# Values estimated by a neural network for materials that may not exist (not simulated directly)

ML-r2SCAN run on Te5 Ti4 (C2/m, monoclinic), (31-2) face finished: WF = 4.3 eV
ML-r2SCAN with HSE06 band edges run on Pt2Sn3/InGaAs2(110) contact (remark: this method failed a lab check) finished: n-type Schottky barrier height = 0.1 eV
ML-r2SCAN+rVV10 run on amorphous Hf0.72Al0.28O0.969N0.594 (remark: a learned potential made the glass) finished: formation energy = -2.8 eV atom⁻¹
ML-r2SCAN run on As1 La1 Te1 Zn1 (P4/nmm, tetragonal) finished: low-frequency dielectric constant = 26
ML-HSE06 run on NaYW2O8 (I-4) finished: estimated band gap = 5.4 eV
ML-r2SCAN+rVV10 run on C15H12FN3S2 (P-1, triclinic) finished: conduction-band effective mass = 6 m₀
an ML model of the study of adsorption in HSE06+D4 (starting from r2SCAN+rVV10's structures) run on Cd7P10 (Fdd2), (100) surface finished: E_ads(S) from HSE06+D4 = -0.7 eV
ML-r2SCAN, quasi-harmonic to first order run on As15 Si1 Y16 (I-43m, cubic) finished: mean linear thermal expansion coefficient at room temperature from r2SCAN = 10 ×10⁻⁶ K⁻¹
ML-HSE06 run on F4 K2 O3 P1 Pd1 (P21/c, monoclinic) finished: estimated band gap = 2.4 eV
ML-r2SCAN+rVV10 run on CoLi3Au2Sb2 (P-1) finished: ΔEf = -0.3 eV atom⁻¹
ML-r2SCAN run on Ta3 W1 (P63/mmc, hexagonal), neutral missing tungsten atom, W-rich finished: formation enthalpy = 3.7 eV
ML-r2SCAN run on YZn3/diamond(100) contact finished: interfacial energy = 3.7 J/m^2